Machine-learning estimates, not calculations

compound & space group & case & method & result \\
\hline
4H-SiC & P63mc & Ba on C's site next to interstitial C & surrogate HSE06 & pair binding energy (positive if bound) for (Ba_C–Cᵢ)⁻² from Ba_C⁻² + Cᵢ⁰ 1.35 eV \\
monoclinic HfO₂ & - & niobium at the hafnium position next to phosphorus at the hafnium position (Nb_Hf–P_Hf) & ML-HSE06 & pair binding energy (positive if bound) for E_F at midgap 0.23 eV \\